Estimated by a model fitted to DFT

orthorhombic YF3, diffusion of interstitial Ta, q = +5; ML-estimated r²SCAN; migration barrier 2.64 eV
TiN (Fm-3m), W migration by the vacancy mechanism, rock-salt, on N's site, paired with a vacancy of N; ML-r²SCAN; migration barrier 3.88 eV